Neural-network predictions for materials that may not exist (not first-principles results)

formula  space group  system  theory  site-exchange energy for two neighboring atoms [eV]
iron tantalum selenide FeTaSe3  P21/m, no. 11  Fe/Ta site exchange, charge: 0  ML-r²SCAN+rVV10  1.7
Ti4Cu2Bi3Sb3  I-4  Ti and Cu on each other's sites, charge: 0  ML-r²SCAN+rVV10  1.7
Ba2Mg3  Fdd2  Mg and Ba on each other's sites, charge: 0  ML-r²SCAN  0.7
PtSn intermetallic  P63/mmc, no. 194  Pt/Sn site exchange, charge: 0  ML-r²SCAN  3.0